Estimates, from a fitted model

For each compound: ML-estimated hardness [HV]; ML-estimated atomic volume [Å³]; ML-estimated modulus of rigidity [GPa]
PtAsRh | 290 14.79 62
CuAuCl4 | 100 23.8 7.7
CdPrCuS3 | 250 21.2 29.5
Pd1.22Pt1.78 | 80 14.91 62
Ta5Ge3 | 1000 16.50 102
Yb2Ni3H6 | 480 8.94 52
hexagonal Ta1.25Mn1.75 [P63/mmc] | 1000 13.85 104
Nb1.3B1.7 | 2400 10.51 206
Bi1.63Sb0.37Pt | 510 24.7 36.1
Ti2Pd0.9Pt0.1 | 390 15.98 60
Ti0.26Hf0.37Zr0.3515Gd0.0185NiSn | 678 18.55 69
orthorhombic BaLuCuS3 [Cmcm] | 300 22.4 33.5
Ca2HfO4 | 771 13.21 77
hexagonal Sr2Zn0.3Hg0.7Sb2 [P63/mmc] | 200 32.2 21.4
La3Al5O12 | 1400 12.21 79
TaGaB4 | 1800 9.13 174
Al5SiBr2 | 350 23.0 23.4
Mn0.9Cu0.1Pt3 | 280 14.73 87
ScAlPt2 | 430 15.77 34.9
Y2Fe2SbN3 | 604 14.98 58
GaRe2Si | 1000 14.02 108
Bi1.94Sn0.06Pt | 400 25.2 29.4
Fe0.8Ni0.2As | 753 13.94 79
In3SbSe3 | 230 30.0 14.7